ML-r²SCAN shifted to the HSE06 gap predicts that AgSb3Se9Ba (space group No. 9) has a birefringence at long wavelengths of 0.195.
ML-r²SCAN+U shifted to the HSE06 gap predicts that Rb4CaSc4Ni3O12 (space group No. 4) has a birefringence at long wavelengths of 0.064.
ML-r²SCAN+U shifted to the HSE06 gap predicts that V2(SeO3)F2 (space group No. 62) has a birefringence at long wavelengths of 0.28.
ML-r²SCAN+rVV10 shifted to the HSE06 gap gives YBr3 (yttrium bromide) (space group No. 12) a birefringence at long wavelengths of 0.0260.
ML-r²SCAN+rVV10 shifted to the HSE06 gap gives K2CaO2 (space group No. 166) a birefringence at long wavelengths of 0.029.
ML-r²SCAN shifted to the HSE06 gap gives KInV2S7 (space group P21/c) a birefringence at long wavelengths of 0.248.
ML-r²SCAN shifted to the HSE06 gap predicts that MgB2GeO6 (space group No. 15) has a birefringence at long wavelengths of 0.060.
ML-r²SCAN+rVV10 shifted to the HSE06 gap predicts that C10H7F3Te2O2 (space group No. 4) has a birefringence at long wavelengths of 0.29.
ML-r²SCAN+U shifted to the HSE06 gap predicts that Ba2GaTaO6 (space group No. 14) has a birefringence at long wavelengths of 0.0056.
ML-r²SCAN shifted to the HSE06 gap with spin–orbit coupling predicts that Li2Sr2TeO6 (space group No. 12) has a birefringence at long wavelengths of 0.036.
ML-r²SCAN+rVV10 shifted to the HSE06 gap gives CsRbSnSeS2 (space group No. 12) a birefringence at long wavelengths of 0.163.
ML-r²SCAN+rVV10 shifted to the HSE06 gap gives Rb2K2ZrSe3S (space group No. 6) a birefringence at long wavelengths of 0.029.